monoclinic K₂Mn(SO₄)F₃ [P2₁/c] was studied in ML-HSE06, where its predicted energy gap equals 3.61 eV.

Within ML-DD-r2SCANH with r2SCAN's spin-orbit coupling, tetragonal Ra₉Hg₂O₉ [I4/mmm] is found to have a predicted energy gap of 2.25 eV.

Within ML-HSE06, orthorhombic Gd₃Ga₁₃Te₂₄ [Cmm2] is found to have a predicted energy gap of 1.32 eV.

Within ML-DD-RSH-CAM with spin-orbit coupling, tetragonal Ba₃Yb₂O₅Cl₂ [I4/mmm] is found to have a predicted energy gap of 6.10 eV.

Ag3GeCl2F6 [C2/m] was studied in ML-HSE06, where its predicted energy gap equals 0.00 eV.

orthorhombic ordered MgTe₀.₅Se₀.₅ [Cmmm] was studied in ML-HSE06, where its predicted energy gap equals 2.42 eV.

tetragonal Ti₆CuSb₅Te₇ [P4/mbm] was studied in ML-HSE06, where its predicted energy gap equals 0.00 eV.

monoclinic CsScP₂Se₆ [C2] was studied in ML-HSE06, where its predicted energy gap equals 2.78 eV.

YGaO3 [Pna21] was studied in ML-HSE06, where its predicted energy gap equals 5.27 eV.

orthorhombic RbInTeSe [Ima2] was studied in ML-HSE06, where its predicted energy gap equals 2.43 eV.

monoclinic Rb₂Ba₆Mg₃ZrS₁₂ [C2/m] was studied in ML-DD-RSH-CAM with spin-orbit coupling, where its predicted energy gap equals 3.61 eV.

Within ML-HSE06, monoclinic Tl₂Ca₂MnO₆ [C2/m] is found to have a predicted energy gap of 1.12 eV.

Within ML-HSE06, tetragonal CaSbO₄ [I4₁md] is found to have a predicted energy gap of 0.80 eV.

rhombohedral La₄ZrO₈ [R-3m] was studied in ML-HSE06, where its predicted energy gap equals 5.15 eV.

Within ML-DD-r2SCANH with spin-orbit coupling, monoclinic ordered MgTe₀.₂Se₀.₈ [C2/c] is found to have a predicted energy gap of 2.51 eV.

orthorhombic V₄In₂Co₄H₂O₁₇ [Pna2₁] was studied in ML-HSE06, where its predicted energy gap equals 3.13 eV.

KCuGeSi2 [I-4m2] was studied in ML-HSE06, where its predicted energy gap equals 0.00 eV.

trigonal TaVCoMoC₂ [P-3m1] was studied in ML-HSE06, where its predicted energy gap equals 0.00 eV.

Within ML-HSE06, Na4ZnCdSn2Br12 [Pmn21] is found to have a predicted energy gap of 3.12 eV.

trigonal ZnReTcS₈ [P-3m1] was studied in ML-G0W0 with spin-orbit coupling, where its predicted energy gap equals 0.64 eV.

Within ML-HSE06, rhombohedral Sr₃IrRhO₆ [R-3c] is found to have a predicted energy gap of 2.59 eV.

Within ML-HSE06, monoclinic C₆N₄S₂F₂ [P2₁/c] is found to have a predicted energy gap of 2.23 eV.

FeSbP2 [I-42d] was studied in ML-HSE06, where its predicted energy gap equals 0.00 eV.

orthorhombic BaYO(BO₃) [Amm2] was studied in ML-HSE06, where its predicted energy gap equals 5.37 eV.

Within ML-HSE06, triclinic ZrSn₂Ge₆Ir₄Se₁₂ [P-1] is found to have a predicted energy gap of 1.14 eV.

Within ML-HSE06, orthorhombic Pb₂(CO₃)F₂ [Pbcn] is found to have a predicted energy gap of 4.98 eV.

Within ML-HSE06, orthorhombic BaPdS [Immm] is found to have a predicted energy gap of 0.44 eV.

tetragonal LaCu₄Ag₁₂AsF₁₆ [P4/nmm] was studied in ML-HSE06, where its predicted energy gap equals 0.00 eV.

monoclinic Rb₂PSbS₅ [P2₁/m] was studied in an ML model of an optimally tuned hybrid with spin-orbit coupling, where its predicted energy gap equals 3.70 eV.

monoclinic Mg₂Ti₃Nb₂O₁₂ [P2₁/c] was studied in ML-HSE06, where its predicted energy gap equals 1.32 eV.

Within ML-HSE06, monoclinic C₆H₁₈SSi₂ [C2/c] is found to have a predicted energy gap of 5.75 eV.

Within ML-HSE06, hexagonal Cs₂RbCa₂As₃ [P-6m2] is found to have a predicted energy gap of 0.85 eV.